Estimated by a model fitted to DFT

Task: estimate the estimated r2SCAN+rVV10 result for P21/m HfTe3(001) on Fd-3m SrPd2(100).
Answer: work of interfacial separation 1.53 J m-2

Q: What does estimated r2SCAN+rVV10 give for P6/mmm NbB2(10-11) on Cmce CoGe2(110)?
A: The work of interfacial separation is 2.85 J m-2.

Task: estimate the estimated r2SCAN+rVV10 result for P4/mmm MnPt(101) on Cmcm BaPd(010).
Answer: work of interfacial separation 1.57 J m-2

Q: What does estimated r2SCAN+rVV10 give for cubic LaPb3 (111) on a zircon-type yttrium orthovanadate (100) substrate (remark: this method failed a lab check: work of separation)?
A: The work of interfacial separation is 0.94 J m-2.

Q: What does estimated r2SCAN+rVV10 give for rock-salt ThGe (100) on a half-Heusler TmNiSb (110) substrate (remark: this method failed a lab check: work of separation)?
A: The work of interfacial separation is 1.94 J m-2.

Q: What does estimated r2SCAN+rVV10 give for the nickel (001)/pentatungsten trisilicide (101) (W5Si3 type) interface (remark: this method has passed no lab check, and failed one on pairs that react)?
A: The work of separation (WoS) is 4.62 J m-2.

Q: What does estimated r2SCAN+rVV10 give for α-Ti3AlC2 (0001) on a B2 YbIn (111) substrate?
A: The work of interfacial separation is 2.97 J m-2.

Q: What does estimated r2SCAN+rVV10 give for orthorhombic dicesium trisulfide (010) on a rhombohedral thallium bismuth sulfide (01-12) substrate?
A: The work of interfacial separation is 0.28 J m-2.